ML estimates for possibly hypothetical materials (not simulated directly)

ML-r²SCAN+rVV10 with HSE06 band edges run on V2O3(SeO3)2 in P21/c, N at the O position (remark: further charges may be stable) finished: (0/+1) defect level above the top of the valence band = 1.3 eV
ML-r²SCAN+rVV10 run on film of InSb (110) on GeSe (100), lattice match 3 (remark: this method failed a lab check) finished: interface separation energy = 0.3 J/m^2